Estimates, from a fitted model

# ML-estimated band gap energy [eV]; ML-estimated bulk modulus [GPa]; ML-estimated optical dielectric constant; ML-estimated mean atomic volume [Å³]
Li<sub>3</sub>AsSe<sub>4</sub> | 1.8 27.1 5.2 22.9
WO<sub>1.2</sub>F<sub>1.8</sub> | 1.3 72 4.4 13.32
Ca<sub>4.8</sub>Sr<sub>0.2</sub>B<sub>3</sub>O<sub>9</sub>F | 6.5 96 2.7 12.63
Zn<sub>0.88</sub>Ni<sub>0.12</sub>O | 3.3 146 3.8 11.71
RbGeCl<sub>1.44</sub>F<sub>1.56</sub> | 4.4 13.2 2.7 25.1
IrAl<sub>2</sub>Ca<sub>8</sub>S<sub>14</sub> | 2.3 59 5.0 22.4
SmV<sub>1.9</sub>As<sub>0.1</sub>BiO<sub>8</sub> | 2.7 106 4.7 13.94
In1.9Ga0.1Se3 | 1.8 33.4 6.7 28.1